- 1L-GaSe/Ru(10-10): ML-r²SCAN+rVV10 with HSE06 band edges (remark: this method failed a lab check) Schottky barrier height for electrons 0.97 eV
- 1L-MoSi2N4/Td-WTe2: ML-r²SCAN+rVV10 with HSE06 band edges (remark: this method failed a lab check) Schottky barrier height for electrons 0.95 eV
- 1L-PdSe2/Cu(100): ML-r²SCAN+rVV10 with HSE06 band edges (remark: this method failed a lab check) Schottky barrier height for electrons 0.89 eV
- 1L-α-In2Se3 (tetrahedral In down)/TiN(100): ML-r²SCAN+rVV10 with HSE06 band edges (remark: this method failed a lab check) Schottky barrier height for electrons -0.11 eV
- 1L-HfS2/Al(110): ML-r²SCAN+rVV10 with HSE06 band edges (remark: this method failed a lab check) Schottky barrier height for electrons 0.26 eV
- monolayer WSSe (S side down) on Y(0001): ML-r²SCAN+rVV10 with HSE06 band edges (remark: this method failed a lab check) Schottky barrier height for electrons 0.61 eV
- 1L-HfSe2/Mo(111): ML-r²SCAN+rVV10 with HSE06 band edges (remark: this method failed a lab check) Schottky barrier height for electrons 0.21 eV
- monolayer ZrS2 on Cr(110): ML-r²SCAN+rVV10 with HSE06 band edges (remark: this method failed a lab check) Schottky barrier height for electrons 0.65 eV
- 1L-InSe/TaN(110): ML-r²SCAN+rVV10 with HSE06 band edges (remark: this method failed a lab check) Schottky barrier height for electrons 0.99 eV
- monolayer PtTe2 on ZrSiTe: ML-r²SCAN+rVV10 with HSE06 band edges (remark: this method failed a lab check) Schottky barrier height for electrons 0.95 eV
- 1L-WS2/Ti3C2Cl2: ML-r²SCAN+rVV10 with HSE06 band edges (remark: this method failed a lab check) Schottky barrier height for electrons 0.83 eV
- monolayer PdSe2 on Ru(10-11): ML-r²SCAN+rVV10 with HSE06 band edges (remark: this method failed a lab check) Schottky barrier height for electrons 1.14 eV
- monolayer MoSSe (S side down) on Rh(100): ML-r²SCAN+rVV10 with HSE06 band edges (remark: this method failed a lab check) Schottky barrier height for electrons 0.75 eV
- 1L-GaS/MoSi2(110): ML-r²SCAN+rVV10 with HSE06 band edges (remark: this method failed a lab check) Schottky barrier height for electrons 0.54 eV
- 1L-PbI2/CoSi2(111): ML-r²SCAN+rVV10 with HSE06 band edges (remark: this method failed a lab check) Schottky barrier height for electrons 0.74 eV
- monolayer GaSe on ZrN(100): ML-r²SCAN+rVV10 with HSE06 band edges (remark: this method failed a lab check) Schottky barrier height for electrons 0.47 eV